(001) BaLu₂Te₂F₄ surface (space group I4/mmm)
functional: ML-r²SCAN
E_vac − E_VBM: 5.92 eV

melt-quenched amorphous Si₀.₄₅Al₀.₃₃Ti₀.₁₃Sr₀.₀₉O₁.₀₆N₀.₄₆
functional: ML-r²SCAN
remark: a learned potential made the glass
energy of formation per atom: -2.45 eV per atom

titanium (Ti) (space group P6₃/mmc), dilute Pd solute
functional: ML-r²SCAN
enthalpy of dissolution of the solute from its elemental form: -0.73 eV

SrBi₂TiO₆ (space group R3)
functional: ML-r²SCAN
mh*: 5.2 m_e

Al0.5Ga0.5P/Al0.0625Ga0.9375As0.25P0.75 on GaP(001)
functional: ML-HSE06 + spin-orbit coupling
remark: this method failed a lab check
conduction-band edge of the second layer above that of the first layer: 0.27 eV

(010) In₃ScO₆ surface (space group Pna2₁)
functional: ML-r²SCAN
surface energy γ: 1.37 J m⁻²

YAlSn (space group Pnma)
functional: ML-r²SCAN
G-modulus: 39.3 GPa

(001) LaScAu₂Ga₂ surface (space group C2/m)
functional: ML-r²SCAN
electron work function: 3.01 eV

vanadium pentoxide (V₂O₅) (space group P2₁/m), Si_V defect
functional: an ML model of the study of a defect (r2SCAN+rVV10, against HSE06's band edges)
remark: further charges may be stable
E_form (mid-gap Fermi level, growth conditions favoring the defect): 2.24 eV

cesium periodate (CsIO₄) (space group I4₁/a), Hᵢ defect
functional: ML-r2SCAN with HSE06 band edges
remark: further charges may be stable
(+1/0) charge transition level above the VBM: 2.97 eV

Cs(USe2)2(C2Se4)2(SeH)·H2Se (space group P21/m)
functional: ML-r2SCAN+U
mh*: 4.5 m_e

GaSiAsO5 (space group P21/c)
functional: ML-PBE0
remark: without LO-TO splitting
highest optical phonon frequency at Γ: 1115 cm⁻¹

In₀.₂₅Ga₀.₇₅As₀.₁₂₅P₀.₈₇₅/InₓAl₁₋ₓP (x = 0.125) interface on a (110) GaP₀.₈₇₅Sb₀.₁₂₅ substrate
functional: ML-HSE06 + spin-orbit coupling
remark: this method failed a lab check
valence-band edge of the first layer above that of the second layer: 0.65 eV

a-Mo₅₄W₄₁Co₅
functional: ML-r²SCAN
remark: a learned potential made the glass
density: 13.70 g/cc

Rh (space group Fm-3m), dilute Pd solute
functional: ML-r²SCAN
enthalpy of dissolution of the solute from its elemental form: 0.32 eV

Mg2Pd4InSn (space group P4/mmm)
functional: ML-r²SCAN
ħω_p: 7.05 eV

(001) Cs₃CaH₅ surface (space group I4/mcm)
functional: ML-r²SCAN
surface energy γ: 0.22 J m⁻²

I4/mmm Ca2ZnN2(001) on F-43m ZnTe(100)
functional: ML-r2SCAN+rVV10
remark: this method failed a lab check
ideal work of separation: 0.96 J m⁻²

melt-quenched amorphous TiO₂-GeO₂-SiO₂-Ga₂O₃ (21.4 mol% GeO₂, 8.2 mol% SiO₂ and 2 mol% Ga₂O₃, balance TiO₂)
functional: ML-r²SCAN
remark: a learned potential made the glass
static dielectric constant: 17.7

SrBi₂O₄(100)/MgSe(100) interface
functional: ML-r2SCAN+rVV10 with HSE06 band edges
valence-band edge of the film above that of the substrate: -1.34 eV

I4/m Ti5Se4(110) on Pn-3m Cu2O(111)
functional: ML-r2SCAN+rVV10
remark: this method failed a lab check
ideal work of separation: 1.44 J m⁻²

Ag(111) contact to 1L-BiOI
functional: ML-r2SCAN+rVV10
work of separation without relaxation: 0.47 J m⁻²

melt-quenched amorphous S₇₅As₂₄Si₁
functional: an ML model of a learned potential
density: 2.54 g/cc

ScPb on amorphous ZrO2
functional: ML-r²SCAN
remark: a learned potential made the glass
ideal work of separation with unrelaxed surfaces: 2.59 J m⁻²

copper tantalum telluride (Cu₃TaTe₄) (space group P4̄3m), Cr_Cu defect
functional: ML-HSE
remark: further charges may be stable
(+1/0) charge transition level above the VBM: 0.18 eV

melt-quenched amorphous Si₀.₈₅Al₀.₁₅O₁.₆₅N₀.₁₈
functional: ML-r2SCAN+rVV10
remark: a learned potential made the glass
tensile modulus: 88 GPa

AgPt electrode on amorphous HfSiO₄, interfacial oxygen 2 nm⁻²
functional: ML-r²SCAN
remark: a learned potential made the glass
ideal work of separation with unrelaxed surfaces: 1.23 J m⁻²

β-(InₓGa₁₋ₓ)₂O₃ (x = 0.125)/β-Al₁.₂₅In₀.₂₅Ga₀.₅O₃ interface on a (010) β-Ga₂O₃ substrate
functional: an ML model of a dielectric-dependent hybrid + spin-orbit coupling
remark: this method failed a lab check
valence-band edge of the first layer above that of the second layer: 0.10 eV

Li4SnO3 (space group Cc)
functional: ML-r²SCAN
mh*: 1.62 m_e

melt-quenched amorphous As₄₀Te₂₂Ge₁₉Se₁₉
functional: ML-r2SCAN+rVV10
remark: a learned potential made the glass
ΔE_form: 0.03 eV per atom

(010) VFeB surface (space group Cmcm)
functional: ML-RPBE
*CO adsorption energy ΔE from RPBE: -1.76 eV

(001) InGa₄SiBiS₇ surface (space group P1̄)
functional: ML-r2SCAN+rVV10
E_vac − E_VBM: 5.60 eV